Surrogate-model predictions

orthorhombic BaCu2Se2(001) deposited on orthorhombic CaCl2(010)
functional: estimated r2SCAN+rVV10
work of interfacial separation: 0.62 J/m^2

R-3m BaSiF6(11-20) on P63/mmc InSe(0001)
functional: estimated r2SCAN+rVV10
work of interfacial separation: 0.2 J/m^2

delafossite PtCoO2(01-12) deposited on rhombohedral LiPb(01-12)
functional: estimated r2SCAN+rVV10
work of interfacial separation: 1.99 J/m^2

P4/nmm PrSF(001) on R-3m KLaS2(10-14)
functional: estimated r2SCAN+rVV10
work of interfacial separation: 0.46 J/m^2

cubic YZn(110) deposited on cubic CdSe(110)
functional: estimated r2SCAN+rVV10
remark: this method failed a lab check: work of separation
work of interfacial separation: 1.7 J/m^2

TiAl(101)/TiSi2(010) (C54 structure) interface
functional: estimated r2SCAN+rVV10
remark: this method has passed no lab check, and failed one on pairs that react
work of separation (WoS): 3.34 J/m^2

cubic Si(111) deposited on orthorhombic PbCl2(001)
functional: estimated r2SCAN+rVV10
work of interfacial separation: 0.99 J/m^2

rhombohedral Sb2TeSe2(0001) deposited on cubic Tl2PtCl6(111)
functional: estimated r2SCAN+rVV10
work of interfacial separation: 0.36 J/m^2

tetragonal Sr2TiO4(001) deposited on rhombohedral RbLaO2(10-14)
functional: estimated r2SCAN+rVV10
work of interfacial separation: 1.34 J/m^2

tetragonal PrOCl(001) deposited on cubic KZnF3(100)
functional: estimated r2SCAN+rVV10
work of interfacial separation: 0.59 J/m^2

hexagonal Dy(0001) deposited on tetragonal NbAs(101)
functional: estimated r2SCAN+rVV10
work of interfacial separation: 3.62 J/m^2

tetragonal Ti2N(210) deposited on hexagonal Re(10-10)
functional: estimated r2SCAN+rVV10
work of interfacial separation: 4.99 J/m^2

hexagonal La(0001) deposited on WC-type MoP(0001)
functional: estimated r2SCAN+rVV10
work of interfacial separation: 3.42 J/m^2

tetragonal TiGa3(112) deposited on monoclinic YNbO4(010)
functional: estimated r2SCAN+rVV10
remark: this method failed a lab check: work of separation
work of interfacial separation: 1.11 J/m^2

Pt(001)/Nb2C(0001) (anti-CdI2 type) interface
functional: estimated r2SCAN+rVV10
remark: this method has passed no lab check, and failed one on pairs that react
work of separation (WoS): 6.56 J/m^2

tetragonal FePt(100) deposited on tetragonal LaCuOS(102)
functional: estimated r2SCAN+rVV10
remark: this method failed a lab check: work of separation
work of interfacial separation: 2.07 J/m^2